Learned estimates of DFT results for real and hypothetical materials (not simulated directly)

1. Ba3Mg5In2O11 (F-43m): ML-r2SCAN meta-GGA Fröhlich polaron coupling constant for holes 6
2. Ti10Ge3Se3 (P-62m): ML-r2SCAN meta-GGA Pugh's ductility index (B/G) 2.2
3. Sr4Ge3Mo2O16 (P213): ML-r2SCAN meta-GGA cell volume per atom 14 A^3/atom
4. Li2MnO6 (R-3, #148): ML-r2SCAN+U+rVV10 shifted to the HSE06 gap refractive index perpendicular to the c axis at 589 nm 2.4